formula & symmetry & theory & mean linear thermal expansion at 300 K by r2SCAN [10⁻⁶/K] \\
\hline
SnPdAl & P21/m & ML-r²SCAN, quasi-harmonic to first order & 12.8 \\